# Estimates from a network trained on simulations for possibly hypothetical materials (not simulated directly)

Calculations on a ScNiSi contact to AlGaAs2 (001) with ML-r2SCAN with HSE06 band edges (remark: this method failed a lab check) yield an electron barrier of 0.72 eV.